Machine-learning estimates, not calculations

Q: What does ML-predicted HSE06 give for a complex of Al on the Hf site and substitutional O on the Hf sublattice in HfO2 (space group Pca21)?
A: The energy released by the reaction Al_Hf(-1) + O_Hf(-5) + e⁻ → Al_Hf–O_Hf(-7) is 0.16 eV.

Task: estimate the ML-predicted HSE06 result for the nearest-neighbour configuration of the N interstitial and F substituting for O in HfZrO4 (space group Pc) (an ordered alloy).
Answer: pair binding energy for a Fermi level at the host's own trapped hole's level -1.08 eV

Q: What does ML-predicted HSE06 give for the nearest-neighbour configuration of the Y_Ga substitutional defect and an extra Ga atom between lattice sites in wurtzite GaN (space group P63mc)?
A: The binding energy at E_F = mid-gap is 1 eV.

Q: What does ML-estimated HSE06 give for Na on B's site next to Si on B's site in BN (space group F-43m)?
A: The binding energy (positive if they attract) (Na_B(-2) + Si_B(+1) → Na_B–Si_B(-1)) is 1.4 eV.

Q: What does ML-predicted HSE06 give for the S_O-F_i pair in alpha-quartz SiO2 (space group P3221)?
A: The neutral binding energy is 1.96 eV.

Q: What does surrogate HSE06 give for interstitial Fe immediately neighbouring an extra Li atom between lattice sites in silicon?
A: The binding energy, neutral complex from neutral partners is 0.17 eV.

Q: What does estimated HSE06 give for Se occupying one O site and substitutional Si on the Al site side by side in corundum (Al2O3)?
A: The pair binding energy at total charge +1 is 0.3 eV.

Q: What does ML-HSE06 give for Ge on Si's site next to a vacancy of Si in 3C-SiC?
A: The binding energy (positive if they attract) (Ge_Si(0) + v_Si(+1) → Ge_Si–v_Si(+1)) is -0.03 eV.

Task: estimate the surrogate HSE06 result for the Li_Zr-Ta_Zr complex in monoclinic ZrO2.
Answer: binding energy evaluated at mid-gap 0.77 eV

Task: estimate the estimated HSE06 result for the nearest-neighbour pair of the N_i defect and interstitial O in monoclinic Ga2O3.
Answer: binding energy with pair and constituents neutral 0.65 eV

Task: estimate the estimated HSE06 result for one O atom in an interstitial position in the first coordination shell of a single K interstitial in zinc-blende GaAs.
Answer: binding energy with the Fermi level at the conduction band's bottom 0.27 eV